compound, method, remark, ideal work of separation [J m⁻²]
TiSi-ended Ti₅Si₃ (0001)–Au (001) interface, ML-r2SCAN+rVV10, this method failed a lab check, 3.09
PtSi (111)–Os (0001) interface, ML-r2SCAN+rVV10, this method failed a lab check, 3.74
HfSiO₄ (100)–Na (110) interface, ML-r2SCAN+rVV10, this method failed a lab check, 0.67
N-ended Ta₂N (0001)–Pt₃Sn (111) interface, ML-r2SCAN+rVV10, this method failed a lab check, 1.71
Cu(001) on Mo2C(101) (ζ-Fe2N structure), ML-r2SCAN+rVV10, this method failed a lab check, 3.38
RuO₂ (110)–Pt (111) interface, ML-r2SCAN+rVV10, this method failed a lab check, 1.78
Mo-ended SrMoO₃ (001)–Pt (111) interface, ML-r2SCAN+rVV10, this method failed a lab check, 2.49
Ti-ended Ti₅Si₃ (10−11)–Li (110) interface, ML-r2SCAN+rVV10, this method failed a lab check, 1.93
WSi-ended W₅Si₃ (110)–Pt (111) interface, ML-r2SCAN+rVV10, this method failed a lab check, 5.29
BaO (001)–AgMg (110) interface, ML-r2SCAN+rVV10, this method failed a lab check, 0.72
Pd(111) on Y2Si2O7(110) (thortveitite structure), ML-r2SCAN+rVV10, this method failed a lab check, 1.10
Mo-ended Mo₂B (001)–Zn (0001) interface, ML-r2SCAN+rVV10, this method failed a lab check, 3.33
Ti-ended Ti₅Si₃ (0001)–NiAl (110) interface, ML-r2SCAN+rVV10, this method failed a lab check, 2.99
B-ended MoB₂ (0001)–Ni (001) interface, ML-r2SCAN+rVV10, this method failed a lab check, 4.72
BP (110)–Cr (110) interface, ML-r2SCAN+rVV10, this method failed a lab check, 3.42
Ta₂C (01−11)–Ag (111) interface, ML-r2SCAN+rVV10, this method failed a lab check, 2.48
zinc blende-structured SiC (110)–RuAl (110) interface, ML-r2SCAN+rVV10, this method failed a lab check, 3.61
In(101) on BaSO4(001) (baryte structure), ML-r2SCAN+rVV10, this method failed a lab check, 0.31
Co-ended CoSi (111)–Rh (001) interface, ML-r2SCAN+rVV10, this method failed a lab check, 4.65
ZrN (110)–Rh (001) interface, ML-r2SCAN+rVV10, this method failed a lab check, 4.31
Sb(0001) on OsB2(110) (ruthenium diboride structure), ML-r2SCAN+rVV10, this method failed a lab check, 1.14
C49-structured TiSi₂ (111)–Fe (110) interface, ML-r2SCAN+rVV10, this method failed a lab check, 3.77
LiF (110)–CuZn (110) interface, ML-r2SCAN+rVV10, this method failed a lab check, 0.48
rock salt-structured TaN (001)–Ta (110) interface, ML-r2SCAN+rVV10, this method failed a lab check, 3.67